# Neural-network predictions for materials that may not exist

Q: What does ML-HSE06 give for Cu on Li's site in LiCu3AlSbO6 (P312) (remark: further charges may be stable)?
A: The (+1/0) donor level above the valence band is 0.58 eV.

Q: What does ML-r2SCAN+U give for Ag23F48KMn7Sb (P1)?
A: The shear elastic modulus is 10.4 GPa.

Task: estimate the ML-r2SCAN result for CGaTa2 (R-3m).
Answer: unscreened plasma frequency 5.34 eV

Task: estimate the ML-r2SCAN+rVV10 result for a bilayer of As2S3 (remark: this method failed a lab check).
Answer: separation energy per unit area 0.261 J m-2

Q: What does ML-r2SCAN give for CuBe2GaS4 (I-4) (temperature: 300)?
A: The isotope-pure κph at T = 300 K, averaged over directions (BTE, r2SCAN) is 18.2 W m⁻¹ K⁻¹.

Task: estimate the ML-r2SCAN result for Ge2NiO5 (Pnma) (temperature: 300).
Answer: isotope-pure κph at T = 300 K, averaged over directions (BTE, r2SCAN) 6.6 W m⁻¹ K⁻¹

Q: What does ML-r2SCAN+rVV10 give for a (100) slab of Bi2Li4Ra (Cmc2_1) (from the bulk band edges)?
A: The valence band maximum below the vacuum level is 3.15 eV.

Task: estimate the ML-r2SCAN with HSE06 band edges result for a Mo self-interstitial in K2Mo3S13 (P31m) (at the chemical potential limit most favorable to the defect) (remark: further charges may be stable).
Answer: defect formation energy E^f for a mid-gap Fermi level 3.45 eV

Q: What does ML-r2SCAN give for N27O9Zr32 (P3m1)?
A: The estimated band-gap energy is 0.00 eV.

Task: estimate the ML-r2SCAN result for the dilute limit of Mn doping in Ag.
Answer: enthalpy of dissolution of the solute from its elemental form 0.21 eV

Q: What does ML-r2SCAN give for a (001) slab of IrNd2 (Pnma)?
A: The work function is 2.61 eV.

Task: estimate the ML-r2SCAN result for a-HfO2 covered by crystalline Tc3Be, interfacial oxygen 4.5 nm⁻² (remark: a learned potential made the glass).
Answer: ideal work of separation with unrelaxed surfaces 2.50 J m-2

Q: What does ML-r2SCAN give for CoGa2Pt10Sc9 (I4/mcm) (remark: without LO-TO splitting)?
A: The maximum zone-center phonon frequency (no LO-TO splitting) is 273 cm^-1.

Task: estimate the ML-r2SCAN result for a (11-24) slab of AgF2Na (P6_3/mmc).
Answer: surface energy γ 0.49 J m-2

Task: estimate the ML-r2SCAN result for BeCs2F4 (Pnma).
Answer: static relative permittivity 6.7

Task: estimate the ML-HSE06 result for a (010) slab of Ca(H2PO4)2·H2O (P-1) (from the bulk band edges).
Answer: valence band maximum below the vacuum level 8.68 eV

Q: What does ML-r2SCAN+U and HSE06 give for Mn2NiO6Sn (P1)?
A: The static relative permittivity is 13.2.

Q: What does ML-r2SCAN+rVV10 with HSE06 band edges give for I on Te's site in HgCdTe2 (P-4m2) (in the growth that favours it most) (remark: further charges may be stable)?
A: The defect formation energy E^f for a mid-gap Fermi level is 0.21 eV.

Task: estimate the ML-r2SCAN result for AuMg3Pd12 (P4/mmm).
Answer: unscreened plasma frequency 4.81 eV

Task: estimate the ML-r2SCAN on a learned potential's paths result for Zn migration by the interstitial mechanism in ZnAl2O4 (Fd-3m) (charge: 2, path: the easiest).
Answer: activation energy for migration 0.30 eV

Task: estimate the ML-r2SCAN+rVV10 result for a (0001) slab of GaRbSb4Ti3 (P6/mmm).
Answer: work function 1.85 eV

Q: What does ML-r2SCAN give for a (0001) slab of BeCaSi (P6_3/mmc)?
A: The surface energy γ is 1.24 J m-2.

Q: What does ML-HSE06+D3 give for Cu2GeMgSeTe3 (Cm)?
A: The estimated band-gap energy is 0.92 eV.

Task: estimate the ML-HSE06 on a learned potential's paths result for Lu migration by the vacancy mechanism in Lu2Ti2O7 (Fd-3m) (charge: 3, path: the easiest).
Answer: activation energy for migration 1.95 eV

Task: estimate the ML-r2SCAN+rVV10 with HSE06 band edges result for a Sn (100) contact to CaO (100) (remark: this method failed a lab check).
Answer: n-SBH 2.50 eV

Q: What does ML-r2SCAN give for the (001) surface of HfPdAu (P4/nmm)?
A: The work function is 4.93 eV.

Q: What does ML-r2SCAN+rVV10 give for 69.3PbO·18.3La2O3·12.4P2O5 glass (remark: a learned potential made the glass)?
A: The formation energy E_f is -2.37 eV atom⁻¹.

Q: What does ML-r2SCAN give for F5In9N6O (Cm)?
A: The shear elastic modulus is 39.0 GPa.

Task: estimate the ML-r2SCAN+rVV10 with HSE06 band edges result for Fd-3m Gd2Ti2O7(110) on Fm-3m SrF2(110), fit 2 (remark: 4f levels left out).
Answer: VBO (Gd2Ti2O7 relative to SrF2) 2.29 eV

Task: estimate the ML-HSE06 result for amorphous Si90Ta10 oxynitride with 11% N (remark: a learned potential made the glass).
Answer: estimated band gap (tail states included) 4.10 eV

Task: estimate the ML-GW (G0W0@r2SCAN) result for Gd6NbVO14 (Pna21).
Answer: estimated band-gap energy 4.43 eV

Q: What does ML-r2SCAN+rVV10 give for C30H28MnN8O6S2 (P-1)?
A: The hole mass is 23.4 m0.